Estimates, from a fitted model

Columns: ML-estimated bulk modulus B [GPa]; ML-estimated heat of formation [eV per atom]; ML-estimated highest phonon frequency [THz]; ML-estimated characteristic Debye temperature [kelvin]; ML-estimated average atomic volume [Å³]
K4Mo21S25 is 47.5, -0.85, 13.1, 260, 20.1
WBaO3 is 189, -2.59, 16.6, 410, 13.35
Nb5V2 is 163, -0.02, 7.85, 290, 16.98
FeLiI4 is 16.0, -0.68, 7.84, 130, 33.1
W3Co3Br (Fd-3m, #227) is 187, -0.10, 9.55, 290, 14.75
Cr2Co2C3 is 245, -0.03, 24.6, 600, 9.02
Ga4SiC4 is 155, 0.07, 26.0, 590, 12.40
rubidium triiodide is 6.3, -0.86, 4.97, 91, 45.6
Ni1.13Mg0.87GeO4 is 164, -2.10, 23.7, 610, 10.24
TiAsO is 125, -1.87, 15.6, 460, 13.98
BaSb2O4 is 27.6, -2.04, 21.5, 220, 19.65
Ti0.13V0.87 is 149, -0.04, 8.78, 380, 14.23
VB4 is 241, -0.45, 30.3, 1200, 7.65
Ni2FeP is 194, -0.45, 11.9, 360, 11.17
YbPt2Si2 is 158, -1.02, 12.3, 230, 16.82
CuFe2Se3 (Pnma, #62) is 38.4, -0.36, 8.41, 220, 20.9
Ni2CuFeSr2O6 is 112, -1.93, 19.9, 380, 12.39
KIn2Cl7 is 13.7, -1.55, 9.69, 160, 28.3
Ti3N4 is 252, -1.55, 22.0, 770, 9.56
Si3O is 78, -0.75, 20.2, 520, 16.97
NaCo4As12 (Im-3, #204) is 112, -0.26, 9.73, 380, 17.06
Dy0.85Ho0.15 is 39.9, -0.06, 3.92, 180, 31.3
TaB12 is 254, -0.16, 33.2, 860, 7.54
NaCu1.4Sn0.6O4 is 76, -1.25, 20.2, 370, 11.97
Mg0.99Mn0.01O2H2 is 40.8, -1.92, 120, 580, 8.19
SnAlSe3 is 33.9, -0.70, 11.7, 200, 25.9
CaO6 is 24.5, -0.84, 40.6, 310, 14.09
Ni2Fe2O5 is 183, -1.53, 18.6, 530, 10.10
Y0.51Mo0.49 is 91, 0.04, 6.38, 240, 22.4
As8Se9S3 is 16.3, -0.17, 9.72, 180, 25.4
Co12Zr2P7 is 203, -0.78, 13.5, 490, 11.76
CaGeP2 (I-42d, #122) is 55, -0.66, 12.2, 310, 22.4